Estimates for ideal, clean interfaces

At the estimated r2SCAN+rVV10 level, orthorhombic SRO (010) covered by hexagonal Hf₅Al₃N (10-10) shows a W_sep of 4.35 J/m2.

At the estimated r2SCAN+rVV10 level, tungsten (111) [Im-3m] covered by cubic yttrium dodecaboride (100) shows a W_sep of 5.07 J/m2.

According to estimated r2SCAN+rVV10, orthorhombic copper diselenide (101) covered by hexagonal Ti₂InN (0001) has a W_sep of 4.42 J/m2.

According to estimated r2SCAN+rVV10, cubic calcium sulfide (100) covered by orthorhombic strontium pyroniobate (010) has a W_sep of 0.57 J/m2.

According to estimated r2SCAN+rVV10, cubic thorium monophosphide (100) covered by hexagonal chromium aluminum carbide (0001) has a W_sep of 3.14 J/m2.

According to estimated r2SCAN+rVV10, orthorhombic zinc monoarsenide (100) covered by cubic potassium fluoride (100) has a W_sep of 0.23 J/m2.

According to estimated r2SCAN+rVV10, Pm-3m CoAl(110) on P63mc CdSe(10-10) (remark: this method failed a lab check: work of separation) has a W_sep of 1.2 J/m2.

According to estimated r2SCAN+rVV10, cubic copper (110) covered by orthorhombic V₂B₃ (111) has a W_sep of 3.41 J/m2.